Estimates from a network trained on simulations (not simulated directly):

## iridium (Ir) (Fm-3m, #225), isolated Sr solute atom
ML-DFT (r2SCAN) results
heat of solution from its element: 3.53 eV

## CdSiTe3 (P-31m, #162)
ML-DFT (r2SCAN) results
formation energy: -0.17 eV per atom